europium scandium tantalum phosphide (Eu2Sc4TaP8) (P42/mcm) by ML-DFT (r2SCAN) -> resistivity times mean free path 42.2 ×10⁻¹⁶ Ω m²